Calculated results with some random noise added

4H-SiC, one Si atom in place of a host C atom adjacent to a single P atom replacing C
functional: approximate HSE06
binding energy for P_C(+1) + Si_C(+1) → P_C–Si_C(+2): -0.37 eV

2H-WS2, Mo_W-N_S complex
functional: approximate HSE06
energy released by the reaction Mo_W(0) + N_S(-1) → Mo_W–N_S(-1): 0.22 eV

zinc-blende GaAs, Mg atom occupying a Ga site paired with a N_As substitution
functional: approximate HSE06
neutral complex dissociation energy: 0.72 eV

HfZrO4 [Pc], Mg at a Hf site beside Al on the Zr site, an ordered alloy
functional: approximate HSE06
remark: Al_Zr–Mg_Hf can rearrange into a lower defect
binding energy for Al_Zr(-1) + Mg_Hf(-2) → Al_Zr–Mg_Hf(-3): -0.57 eV

α-Al2O3, Hf on Al's site next to La on Al's site
functional: approximate HSE06
remark: some electrons of Hf_Al–La_Al(-2) may be the host's own; the host may rearrange around Hf_Al–La_Al(-2); some electrons of Hf_Al(-2) may be the host's own
pair binding energy for a Fermi level at the conduction band's bottom: 0.82 eV

silicon, single Fe interstitial and a single In atom replacing Si side by side
functional: approximate HSE06
binding energy of the pair in charge state 0: 0.67 eV

2H-MoS2 [P63/mmc], 1NN complex of Se substituting for S with F on the S sublattice
functional: approximate HSE06
remark: F_S–Se_S(0) has its parts in two layers
complex binding energy, F_S(0) + Se_S(0) → F_S–Se_S(0): -0.01 eV

wurtzite GaN [P63mc], vacant N site beside O substituting for N
functional: approximate HSE06
binding energy (Fermi level at the conduction band's bottom): 0.98 eV

alpha-quartz SiO2 [P3221], Ge on Si's site next to a vacancy of O
functional: approximate HSE06
fixed-charge binding energy for Ge_Si(0) + v_O(0) → Ge_Si–v_O(0): 1.5 eV

monoclinic HfO2 [P21/c], Al on Hf's site next to La on Hf's site
functional: approximate HSE06
remark: the host may rearrange around Al_Hf–La_Hf(0)
charge-conserving binding energy for Al_Hf(0) + La_Hf(0) → Al_Hf–La_Hf(0): 2.41 eV

cubic Sc2O3, aluminum on the scandium site next to fluorine on the oxygen site
functional: approximate HSE06
binding energy for Al_Sc(0) + F_O(-1) → Al_Sc–F_O(-1): -0.12 eV

zircon, ZrSiO4, Y_Zr substitutional defect as a nearest neighbour of Y occupying one Zr site
functional: approximate HSE06
association energy for Y_Zr(-1) + Y_Zr(-1) → Y_Zr–Y_Zr(-2): -0.1 eV

zinc-blende ZnS, V_Zn-H_i pair
functional: approximate HSE06
remark: the host may rearrange around v_Zn–H_i(+1)
pair binding energy at total charge +1: 1.54 eV

wurtzite AlN, nearest-neighbor pair of interstitial hydrogen and titanium in place of one aluminum atom
functional: approximate HSE06
binding energy (positive if they attract) (between neutral defects): 2.68 eV

rutile TiO2, H interstitial beside Mg on the Ti site
functional: approximate HSE06
remark: sensitive to the host's soft mode; the host may rearrange around Mg_Ti–H_i(+2)
reaction energy gain for Mg_Ti(0) + H_i(+1) + h⁺ → Mg_Ti–H_i(+2): 0.6 eV

cuprite Cu2O, Mg on Cu's site next to a vacancy of O
functional: approximate HSE06
remark: Mg_Cu–v_O(+1) has rearranged away from the named sites
defect-pair binding energy for Mg_Cu(+1) + v_O(0) → Mg_Cu–v_O(+1): 0.14 eV

monoclinic ZrO2 [P21/c], nearest-neighbour configuration of one H atom in an interstitial position and Sc substituting for Zr
functional: approximate HSE06
neutral-state association energy: 5.14 eV

zinc-blende GaSb, nearest-neighbour pair of Ga occupying one Sb site and a single Zn atom replacing Ga
functional: approximate HSE06
remark: Ga_Sb(-1) may not be converged
energy gain upon Ga_Sb(-1) + Zn_Ga(-1) → Ga_Sb–Zn_Ga(-2): -0.12 eV

hexagonal BN, Be_B-C_N complex
functional: approximate HSE06
fixed-charge binding energy (q = 0): 0.23 eV

germanium, nearest-neighbor pair of interstitial F and a Sb_Ge substitution
functional: approximate HSE06
binding energy (positive if they attract) (between neutral defects): 1.28 eV

diamond, single Be atom replacing C directly beside a single S atom replacing C
functional: approximate HSE06
complex binding energy for total charge -1: 3.8 eV

β-Ga2O3, In_Ga-O_i pair
functional: approximate HSE06
pair binding energy at total charge 0: 0.09 eV

A-type La2O3, one Al atom in place of a host La atom adjacent to the O_i defect
functional: approximate HSE06
binding energy with pair and constituents neutral: -0.1 eV

zincite (ZnO), Na_Zn-S_O complex
functional: approximate HSE06
remark: Na_Zn–S_O(+5) can rearrange into a lower defect; the host may rearrange around Na_Zn–S_O(+5); Na_Zn–S_O(+5) may not be converged; a level of Na_Zn may be missing; the host may rearrange around S_O(+2)
complex binding energy with E_F at the valence band's top: 4.14 eV